ML estimates for real and hypothetical materials (not simulated directly).

[ML-r²SCAN+U] monoclinic PbNiCo3O8 (space group No. 12) (remark: without LO-TO splitting): highest phonon wavenumber at q = 0 (without LO–TO splitting) = 642 cm-1
[ML-r²SCAN+U] ZrV(PO4)2 (space group C2/m) (remark: without LO-TO splitting): highest phonon wavenumber at q = 0 (without LO–TO splitting) = 1183 cm-1
[ML-r²SCANh] orthorhombic Zn2SnTe4 (space group No. 67) (remark: without LO-TO splitting): highest phonon wavenumber at q = 0 (without LO–TO splitting) = 204 cm-1
[ML-r²SCAN+rVV10] orthorhombic BaYLiSe3 (space group No. 63) (remark: without LO-TO splitting): highest phonon wavenumber at q = 0 (without LO–TO splitting) = 351 cm-1
[ML-r2SCAN meta-GGA] monoclinic InGa7P8 (space group No. 5) (remark: without LO-TO splitting): highest phonon wavenumber at q = 0 (without LO–TO splitting) = 385 cm-1
[ML-r2SCAN meta-GGA] cubic ScIr3 (space group No. 221) (remark: without LO-TO splitting): highest phonon wavenumber at q = 0 (without LO–TO splitting) = 228 cm-1
[ML-r2SCAN meta-GGA] monoclinic Sr2BiNbO6 (space group No. 12) (remark: without LO-TO splitting): highest phonon wavenumber at q = 0 (without LO–TO splitting) = 742 cm-1
[ML-r2SCAN meta-GGA] tetragonal SnNb4O6 (space group No. 123) (remark: without LO-TO splitting): highest phonon wavenumber at q = 0 (without LO–TO splitting) = 675 cm-1
[ML-HSE06 hybrid DFT] MgScAlO4 (space group P21/m) (remark: without LO-TO splitting): highest phonon wavenumber at q = 0 (without LO–TO splitting) = 780 cm-1
[ML-r²SCAN+rVV10] rhombohedral CsYS2 (space group No. 166) (remark: without LO-TO splitting): highest phonon wavenumber at q = 0 (without LO–TO splitting) = 286 cm-1
[ML-r2SCAN meta-GGA] orthorhombic K5VO4F2 (space group No. 38) (remark: without LO-TO splitting): highest phonon wavenumber at q = 0 (without LO–TO splitting) = 817 cm-1
[ML-r2SCAN meta-GGA] triclinic K2Na2Ca2BiH5 (space group No. 1) (remark: without LO-TO splitting): highest phonon wavenumber at q = 0 (without LO–TO splitting) = 1294 cm-1
[ML-r²SCAN+rVV10] triclinic Si5H6TlClN2O4 (space group No. 2) (remark: without LO-TO splitting): highest phonon wavenumber at q = 0 (without LO–TO splitting) = 2922 cm-1
[ML-r2SCAN meta-GGA] triclinic MgZnNiRhF12 (space group No. 2) (remark: without LO-TO splitting): highest phonon wavenumber at q = 0 (without LO–TO splitting) = 653 cm-1
[ML-PBEsol+U] rhombohedral CaCoTi2O6 (space group No. 146) (remark: without LO-TO splitting): highest phonon wavenumber at q = 0 (without LO–TO splitting) = 710 cm-1
[ML-r²SCAN+rVV10] tetragonal ZnHg2SrS4 (space group No. 121) (remark: without LO-TO splitting): highest phonon wavenumber at q = 0 (without LO–TO splitting) = 314 cm-1
[ML-r2SCAN meta-GGA] monoclinic Sc4N2S3 (space group No. 12) (remark: without LO-TO splitting): highest phonon wavenumber at q = 0 (without LO–TO splitting) = 716 cm-1
[ML-r2SCAN meta-GGA] hexagonal Rb3SrIrF9 (space group No. 174) (remark: without LO-TO splitting): highest phonon wavenumber at q = 0 (without LO–TO splitting) = 566 cm-1
[ML-r²SCAN0] Cs2PbF6 (space group P-3m1) (remark: without LO-TO splitting): highest phonon wavenumber at q = 0 (without LO–TO splitting) = 531 cm-1
[ML-r²SCAN+U] triclinic manganic sulfate (space group No. 2) (remark: without LO-TO splitting): highest phonon wavenumber at q = 0 (without LO–TO splitting) = 1307 cm-1
[ML-r2SCAN meta-GGA] tetragonal LaSnPd (space group No. 111) (remark: without LO-TO splitting): highest phonon wavenumber at q = 0 (without LO–TO splitting) = 160 cm-1
[ML-r²SCAN+U] tetragonal NaUGeO5 (space group No. 96) (remark: without LO-TO splitting): highest phonon wavenumber at q = 0 (without LO–TO splitting) = 892 cm-1
[ML-r²SCAN+U] tetragonal MgGaVO4 (space group No. 91) (remark: without LO-TO splitting): highest phonon wavenumber at q = 0 (without LO–TO splitting) = 716 cm-1
[ML-r²SCAN+U] rhombohedral BaNi2TeO6 (space group No. 146) (remark: without LO-TO splitting): highest phonon wavenumber at q = 0 (without LO–TO splitting) = 695 cm-1
[ML-r²SCAN+U] monoclinic barium iron tantalate (space group No. 14) (remark: without LO-TO splitting): highest phonon wavenumber at q = 0 (without LO–TO splitting) = 814 cm-1
[ML-r2SCAN meta-GGA] YPtMn (space group P-62m) (remark: without LO-TO splitting): highest phonon wavenumber at q = 0 (without LO–TO splitting) = 209 cm-1
[ML-r2SCAN meta-GGA] BaCu2Se2 (space group I4/mmm) (remark: without LO-TO splitting): highest phonon wavenumber at q = 0 (without LO–TO splitting) = 180 cm-1
[ML-r²SCANh] orthorhombic calcium dialuminate (space group No. 63) (remark: without LO-TO splitting): highest phonon wavenumber at q = 0 (without LO–TO splitting) = 999 cm-1
[ML-r2SCAN meta-GGA] Sc3Se4 (space group C2/m) (remark: without LO-TO splitting): highest phonon wavenumber at q = 0 (without LO–TO splitting) = 280 cm-1
[ML-r²SCAN+U] triclinic FeRhTeO6 (space group No. 2) (remark: without LO-TO splitting): highest phonon wavenumber at q = 0 (without LO–TO splitting) = 716 cm-1
[ML-r²SCAN+rVV10] monoclinic Sr2Cd2Sb3 (space group No. 12) (remark: without LO-TO splitting): highest phonon wavenumber at q = 0 (without LO–TO splitting) = 180 cm-1
[ML-r²SCAN+rVV10] Ba2ZnS3 (space group Pnma) (remark: without LO-TO splitting): highest phonon wavenumber at q = 0 (without LO–TO splitting) = 317 cm-1